Surrogate-model predictions

compound  theory  remark  work of separation [J/m2]
Nb2C(100) (Pnma) with a Pt2Ge3(100) (Pnma) overlayer  surrogate r2SCAN+rVV10  -  3.91
Ni3Sn4(20-1) (C2/m) with a Fe(110) (Im-3m) overlayer  surrogate r2SCAN+rVV10  -  3.43
NbGa3(001) (I4/mmm) with a Cu(111) (Fm-3m) overlayer  surrogate r2SCAN+rVV10  -  3.01
Re(0001) (P6_3/mmc) with a Zr3O(0001) (R-3c) overlayer  surrogate r2SCAN+rVV10  -  5.02
RbNdSe2(10-14) (R-3m) with a HoRh(110) (Pm-3m) overlayer  surrogate r2SCAN+rVV10  this method failed a lab check: work of separation  1.14
LaCuOSe(101) (P4/nmm) with a SrSn(001) (Cmcm) overlayer  surrogate r2SCAN+rVV10  this method failed a lab check: work of separation  0.73
P-3m1 PtTe2(0001) on Pm-3m SrMnO3(111)  surrogate r2SCAN+rVV10  this method failed a lab check: work of separation  0.71
In6WO12(0001) (R-3) with an In(101) (I4/mmm) overlayer  surrogate r2SCAN+rVV10  this method failed a lab check: work of separation  0.78
ScPdSb(110) (F-43m) with a CrSi2(10-10) (P6_222) overlayer  surrogate r2SCAN+rVV10  -  2.97
Ti2InN(0001) (P6_3/mmc) with a Cu3Au(100) (Pm-3m) overlayer  surrogate r2SCAN+rVV10  -  4.55
Li(110) on Zr-ended CaZrO3(010) (orthorhombic perovskite structure)  surrogate r2SCAN+rVV10  this method failed a lab check: a work of adhesion's change between two substrates  1.19
I4/mmm SrGa4(112) on Fm-3m Ag(110)  surrogate r2SCAN+rVV10  -  1.62
KNO3(11-20) (R3m) with a BN(0001) (P6_3/mmc) overlayer  surrogate r2SCAN+rVV10  -  0.29
HfSi(001) (Pnma) with a HfC(100) (Fm-3m) overlayer  surrogate r2SCAN+rVV10  -  2.4
Fm-3m Pt(100) on Pmn21 AgCd2GaS4(010)  surrogate r2SCAN+rVV10  this method failed a lab check: work of separation  1.9
Rh2O3(001) (Pbcn) with a V8N(100) (P4_2/mnm) overlayer  surrogate r2SCAN+rVV10  this method failed a lab check: work of separation  5.73
LiC(011) (Immm) with a Rh2P(100) (Fm-3m) overlayer  surrogate r2SCAN+rVV10  this method failed a lab check: work of separation  2.44
InSb(110) (F-43m) with a ScB2(10-11) (P6/mmm) overlayer  surrogate r2SCAN+rVV10  this method failed a lab check: work of separation  1.44
Ca2Ta2O7(110) (Fd-3m) with a Mo3Te4(01-12) (R-3) overlayer  surrogate r2SCAN+rVV10  this method failed a lab check: work of separation  0.56
Tl(0001) deposited on LiCl(110) (rock salt structure)  surrogate r2SCAN+rVV10  this method failed a lab check: a work of adhesion's change between two substrates  0.31
Cu(001) on Mg-ended KMgF3(001) (cubic perovskite structure)  surrogate r2SCAN+rVV10  this method failed a lab check: a work of adhesion's change between two substrates  0.5
P63/mmc Ti2GaN(10-10) on Pnnm PtGe2(101)  surrogate r2SCAN+rVV10  -  1.83
CdF2(110) (Fm-3m) with a BaF2(110) (Fm-3m) overlayer  surrogate r2SCAN+rVV10  -  0.73
SiC(100) (F-43m) with a ZnIn2Te4(100) (I-4) overlayer  surrogate r2SCAN+rVV10  -  2.48